Formula & Symmetry & Theory & Result \\
\hline
Ta$_{12}$Ga$_{2}$SiPt$_{6}$C$_{3}$ & Cmcm, no. 63 & ML-r2SCAN, quasi-harmonic to first order & mean linear thermal expansion coefficient at room temperature from r2SCAN 6.8 10⁻⁶/K \\
Ti$_{5}$Ni$_{2}$Ru$_{8}$Sn$_{2}$Si$_{3}$ & C2/m, no. 12 & ML-r2SCAN+rVV10, quasi-harmonic to first order & mean linear thermal expansion coefficient at room temperature from r2SCAN 7.3 10⁻⁶/K \\
BeGaAlTiO$_{6}$ & Cm, no. 8 & ML-r2SCAN & direction-averaged coefficient of linear thermal expansion (CLTE) at room temperature 6.0 10⁻⁶/K \\
PrCuGa2 & Cmcm & ML-r2SCAN & direction-averaged coefficient of linear thermal expansion (CLTE) at room temperature 14.7 10⁻⁶/K \\
ZnScGaO4 & R3m & ML-r2SCAN, quasi-harmonic to first order & mean linear thermal expansion coefficient at room temperature from r2SCAN 5.6 10⁻⁶/K \\
Cu8Si & I4/mmm & ML-r2SCAN, quasi-harmonic to first order & mean linear thermal expansion coefficient at room temperature from r2SCAN 15.7 10⁻⁶/K \\
La3UCrCo5Sn & Pmmm & ML-r2SCAN, quasi-harmonic to first order & mean linear thermal expansion coefficient at room temperature from r2SCAN 12.5 10⁻⁶/K \\
MnSn & P63/mmc & ML-r2SCAN, quasi-harmonic to first order & mean linear thermal expansion coefficient at room temperature from r2SCAN 15.3 10⁻⁶/K \\
TiTa$_{2}$La$_{2}$ & P4/mbm, no. 127 & ML-r2SCAN, quasi-harmonic to first order & mean linear thermal expansion coefficient at room temperature from r2SCAN 9.1 10⁻⁶/K \\
Mo$_{2}$P$_{4}$WS$_{2}$ & R$\bar{3}$m, no. 166 & ML-r2SCAN+rVV10 & direction-averaged coefficient of linear thermal expansion (CLTE) at room temperature 6.5 10⁻⁶/K \\
VB & I41/amd & ML-r2SCAN & direction-averaged coefficient of linear thermal expansion (CLTE) at room temperature 5.2 10⁻⁶/K \\
Pt$_{3}$Ga$_{7}$ & Im$\bar{3}$m, no. 229 & ML-r2SCAN & direction-averaged coefficient of linear thermal expansion (CLTE) at room temperature 12.1 10⁻⁶/K \\
CoIr$_{3}$ & P$\bar{6}$m2, no. 187 & ML-r2SCAN & direction-averaged coefficient of linear thermal expansion (CLTE) at room temperature 8.1 10⁻⁶/K \\
τ-Mo$_{2}$Co$_{21}$B$_{6}$ & - & ML-r2SCAN & direction-averaged coefficient of linear thermal expansion (CLTE) at room temperature 10.2 10⁻⁶/K \\
RbYSc$_{4}$Zr$_{2}$N$_{8}$ & P2$_{1}$/m, no. 11 & ML-r2SCAN, quasi-harmonic to first order & mean linear thermal expansion coefficient at room temperature from r2SCAN 9.2 10⁻⁶/K \\
MnSnPd2S2O2 & C222 & ML-r2SCAN+U & direction-averaged coefficient of linear thermal expansion (CLTE) at room temperature 9.8 10⁻⁶/K \\